## ScIrS3 in C2/m
ML-r2SCAN+rVV10 results
universal elastic anisotropy (A_U): 1.0